Estimates for ideal, clean interfaces

Task: estimate the ML-estimated r2SCAN+rVV10 result for Pm-3m LaMg(110) on Cmcm Al2TiO5(010) (remark: this method failed a lab check: work of separation).
Answer: interface separation energy 1.55 J/m2

Q: What does ML-estimated r2SCAN+rVV10 give for Fd-3m LiZn(100) deposited on Cmcm NiB(010)?
A: The interface separation energy is 2.97 J/m2.